# Learned estimates of DFT results for materials that may not exist

When Na14Al7PtRh7O30 [P21] is calculated with ML-r2SCAN, the effective mass of electrons is 5.8 m0.

We ran ML-r2SCAN+rVV10 with HSE06 band edges on R-3m Bi(01-12) on P63/mmc Al5C3N(0001) (remark: this method failed a lab check) and found that its n-type Schottky barrier height is 1.16 eV.

We ran ML-r2SCAN+rVV10 on amorphous La53Zr47 oxide (remark: a learned potential made the glass) and found that its energy of formation is -3.72 eV/atom.

We ran ML-r2SCAN on a neutral rhodium vacancy defect (VRh) in Ni₃P₄RhY₂ [P4̄m2] (Rh-rich) and found that its formation enthalpy is 0.85 eV.

When the tetragonal RbAgO(110)/hexagonal CdSe(101̄0) interface is calculated with ML-r2SCAN+rVV10 (remark: this method failed a lab check), the work per unit area to separate the interface into two free surfaces is 0.46 J/m^2.

When MoO₇SnW [Cm] is calculated with ML-r2SCAN+rVV10, the predicted electronic band gap is 1.49 eV.

When Te₀.₄₅Ga₀.₃₄Nb₀.₂₁ glass is calculated with ML-r2SCAN+rVV10 (remark: a learned potential made the glass), the ρ is 5.83 g/cc.

We ran ML-HSE06 + SOC on Al₀.₀₆₂₅Ga₀.₉₃₇₅As₀.₄₃₇₅Sb₀.₅₆₂₅/AlAs₀.₅₆₂₅Sb₀.₄₃₇₅, (001) orientation, at the in-plane lattice constant of InP (remark: this method failed a lab check) and found that its conduction-band edge of AlAs₀.₅₆₂₅Sb₀.₄₃₇₅ above that of Al₀.₀₆₂₅Ga₀.₉₃₇₅As₀.₄₃₇₅Sb₀.₅₆₂₅ is 0.24 eV.

We ran ML-r2SCAN+rVV10 on the (101̄7) AgBrSeSr surface [R3̄m] and found that its ionization energy is 5.08 eV.

We ran ML-r2SCAN on the (3 3 1) BiCoTi surface [F4̄3m] (from the bulk band edges) and found that its ionization energy is 4.32 eV.

When amorphous Pb49B33Al18 oxide is calculated with ML-r2SCAN+rVV10 (remark: a learned potential made the glass), the energy of formation is -2.12 eV/atom.

When the (11-20) surface of Mg3SbP [R-3] (from the bulk band edges) is calculated with ML-HSE06, the ionization energy is 4.34 eV.

We ran ML-r2SCAN+rVV10 on MnSe₂Y [R3m] and found that its shear modulus of elasticity is 24.0 GPa.

We ran an ML model of an optimally tuned hybrid with spin-orbit coupling on Cu₂S₄SiZn [Pc] and found that its predicted electronic band gap is 3.35 eV.

When gallium zinc silicon oxynitride glass (Zn/(Ga+Zn+Si) = 0.23, Si/(Ga+Zn+Si) = 0.2, N/(N+O) = 0.23) is calculated with ML-r2SCAN+rVV10 (remark: a learned potential made the glass), the Young's modulus is 112 GPa.

We ran ML-r2SCAN+rVV10 on Pnma Sb2Se3(100) on P4/nmm WO3(001) (remark: this method failed a lab check) and found that its work per unit area to separate the interface into two free surfaces is 0.25 J/m^2.